ML estimates for materials that may not exist (not calculations):

* Ag2 Li1 P1 Se4 (#82), (101) slab: ML-r²SCAN+rVV10 ionisation energy 5.31 eV
* trigonal MgBe2N2(0001)/trigonal Mg3Sb2(0001), lattice match 2: ML-r²SCAN+rVV10 (remark: this method failed a lab check) W_sep 0.68 J/m^2
* Ru (P63/mmc), dilute Y solute: ML-r²SCAN heat of solution with respect to the pure elemental solute 1.63 eV
* monolayer SnSe2 on VS2: ML-r²SCAN+rVV10 unrelaxed work of separation W_sep 0.26 J/m^2
* WN/SiGe(110) Schottky junction: ML-r²SCAN with HSE06 band edges (remark: this method failed a lab check) barrier height Φ_Bn 0.55 eV
* Ge1 O5 W1 (#2), (010) slab, from the bulk band edges: ML-HSE06 ionisation energy 9.01 eV
* strontium tetrafluoroberyllate (#14), (010) slab, from the bulk band edges: ML-r²SCAN ionisation energy 9.23 eV
* C4H8ErNO8 (P21): ML-r²SCAN (remark: 4f levels left out) predicted band gap E_g 5.00 eV
* As2 Ba1 Ga2 (#10), Se atom occupying an As lattice site: ML-r²SCAN with HSE06 band edges (remark: further charges may be stable) donor level (+/0) above E_v 0.76 eV
* Sn3 Ti5 (#123), (001) slab: ML-r²SCAN work function φ 4.35 eV
* Ga11 Ge12 Lu3 Pt2 Sb2 (#148): ML-r²SCAN unscreened plasma frequency 2.26 eV
* Cs4P2Se6·4H2O (#58): ML-r²SCAN hole eff. mass 2.30 mₑ
* Ag2 Ir6 Mg3 Si1 Te12 (#65): ML-r²SCAN+rVV10 orientation-averaged linear expansion coefficient α(300 K) 7.8 ppm/K
* Cd2 F4 I2 Zn1 (#159): ML-r²SCAN+rVV10 hole eff. mass 1.16 mₑ
* cubic Ca3SnO(110) on a cubic BaSnO3(110) substrate: ML-r²SCAN+rVV10 with HSE06 band edges valence band offset ΔE_v (positive if lower in the substrate) 3.61 eV
* N6 W2 Y3 (#139), (112) slab: ML-r²SCAN surface energy per unit area 1.40 J/m^2